Neural-network predictions.

KZn4(LuO3)3 [No. 13] was studied in ML-DFT (r2SCAN), where its effective mass of electrons equals 0.4 m_e.
Ga2Sn3IrO9(001) surface [No. 51] was studied in ML-DFT (r2SCAN), where its work function equals 4.8 eV.
ScIn7IrRh5(120) surface [No. 31] was studied in ML-DFT (r2SCAN), where its work function equals 4.3 eV.
Within ML-DFT (r2SCAN), Y2Cu3Sn6 [No. 87] is found to have an estimated Eg of 0.0 eV.